- amorphous Nb71Zr20B9: ML-r²SCAN (remark: a learned potential made the glass; the modulus is about 15% above a fully relaxed glass's) Young's modulus 98 GPa
- amorphous Zn0.5Sn0.39Al0.11Ox: ML-r²SCAN+rVV10 (remark: a learned potential made the glass) Young's modulus 117 GPa
- amorphous Ge–As–Se (17 at.% Ge, 40 at.% As and 43 at.% Se): ML-r²SCAN+rVV10 (remark: a learned potential made the glass) Young's modulus 19.9 GPa
- amorphous Te0.72Ba0.22Nb0.06Ox: ML-r²SCAN+rVV10 (remark: a learned potential made the glass) Young's modulus 37.7 GPa
- amorphous La–W (59 at.% La and 41 at.% W): ML-r²SCAN (remark: a learned potential made the glass; the modulus is about 15% above a fully relaxed glass's) Young's modulus 41.1 GPa
- amorphous Ta91Zr5Fe4 oxide: ML-r²SCAN+rVV10 (remark: a learned potential made the glass) Young's modulus 93 GPa
- amorphous Sn0.52Mg0.32Si0.16Ox: ML-r²SCAN+rVV10 (remark: a learned potential made the glass) Young's modulus 118 GPa
- amorphous Ta0.64P0.2Zr0.16Ox: ML-r²SCAN+rVV10 (remark: a learned potential made the glass) Young's modulus 83 GPa
- amorphous Fe59B30Ta11: ML-r²SCAN (remark: a learned potential made the glass; the modulus is about 15% above a fully relaxed glass's) Young's modulus 202 GPa
- amorphous Mo–B–C–N (36 at.% Mo, 13 at.% B, 36 at.% C and 15 at.% N, mass density 2.307 g cm⁻³): ML-r²SCAN+rVV10 (remark: a learned potential made the glass) Young's modulus 251 GPa
- amorphous Au45W33N13P9: ML-r²SCAN (remark: a learned potential made the glass; the modulus is about 15% above a fully relaxed glass's) Young's modulus 101 GPa
- amorphous Sb92Y8 oxide: ML-r²SCAN+rVV10 (remark: a learned potential made the glass) Young's modulus 79 GPa
- a-Si–Ba–B–O–N (23.7 at.% Si, 13.1 at.% Ba, 4.1 at.% B, 44.4 at.% O and 14.8 at.% N): ML-r²SCAN+rVV10 (remark: a learned potential made the glass) Young's modulus 62 GPa
- amorphous Ga–Ge–Te–Se (15 at.% Ga, 18 at.% Ge, 17 at.% Te and 50 at.% Se): ML-r²SCAN+rVV10 (remark: a learned potential made the glass) Young's modulus 22.4 GPa
- amorphous strontium zirconium aluminum oxynitride (Sr0.39Zr0.35Al0.26O0.987N0.329): ML-r²SCAN+rVV10 (remark: a learned potential made the glass) Young's modulus 89 GPa
- amorphous Ge–Te–Se (16 at.% Ge, 13 at.% Te and 71 at.% Se): ML-r²SCAN+rVV10 (remark: a learned potential made the glass) Young's modulus 13.9 GPa
- amorphous Ge31Sb12S57: ML-r²SCAN+rVV10 (remark: a learned potential made the glass) Young's modulus 24.0 GPa
- amorphous Co–Y–Fe (61 at.% Co, 22 at.% Y and 17 at.% Fe): ML-r²SCAN (remark: a learned potential made the glass; the modulus is about 15% above a fully relaxed glass's) Young's modulus 93 GPa
- amorphous B0.47Ge0.31P0.22Ox: ML-r²SCAN+rVV10 (remark: a learned potential made the glass) Young's modulus 42.6 GPa
- amorphous Ti0.59Mg0.41Ox: ML-r²SCAN+rVV10 (remark: a learned potential made the glass) Young's modulus 125 GPa
- amorphous Fe–Y–Si–B (75 at.% Fe, 12 at.% Y, 5 at.% Si and 8 at.% B): ML-r²SCAN (remark: a learned potential made the glass; the modulus is about 15% above a fully relaxed glass's) Young's modulus 111 GPa
- amorphous silicon tellurium oxide (Te/(Si+Te) = 0.12): ML-r²SCAN+rVV10 (remark: a learned potential made the glass) Young's modulus 62 GPa
- amorphous SiBNH (atomic ratio Si:B:N:H = 29:28:37:6, mass density 2.137 g cm⁻³): ML-r²SCAN+rVV10 (remark: a learned potential made the glass) Young's modulus 126 GPa
- amorphous As24S76: ML-r²SCAN+rVV10 (remark: a learned potential made the glass) Young's modulus 11.7 GPa